Approximate values from a learned model for materials that may not exist (not calculations).

| Formula | Symmetry | Case | Method | Remark | Result |
|---|---|---|---|---|---|
| amorphous Nd0.7Nb0.3O1.8 on GaN | - | - | ML-r2SCAN with hybrid band edges | a learned potential made the glass; this method failed a lab check; 4f levels left out | CBO (Nd₀.₇Nb₀.₃O₁.₈ relative to GaN) 1.4 eV |
| 1L-Bi₂Se₃ in contact with TaS₂ | - | - | ML-r2SCAN+rVV10 with HSE06 band edges | this method failed a lab check | n-type barrier height 0.5 eV |
| La on top of AlAs(110) | - | - | ML-DFT-r2SCAN | - | interfacial energy -2.6 J m⁻² |
| tetragonal NbOF₃ | I4/m | - | ML-r2SCAN+rVV10 | - | elastic shear modulus 24 GPa |
| Mo(110) bonded to Li₂O(111) | - | - | ML-r2SCAN+rVV10 with HSE06 band edges | - | n-type barrier height 4.8 eV |
| monoclinic MgCO₃·H₂O | P2₁/c | - | ML-r2SCAN+rVV10 | - | m_h* 8 mₑ |
| tetragonal Al₂O₂Te | I4/mmm | C interstitial | an ML model of the study of a defect (r2SCAN, against HSE06's band edges) | further charges may be stable | defect formation energy at mid-gap under the most favorable growth conditions 4.6 eV |
| Si0.15625Ge0.84375/Si0.96875Ge0.03125 on Ge(110) | - | - | ML-HSE06 + SOC | this method failed a lab check | VBO (Si₀.₁₅₆₂₅Ge₀.₈₄₃₇₅ relative to Si₀.₉₆₈₇₅Ge₀.₀₃₁₂₅) 0.4 eV |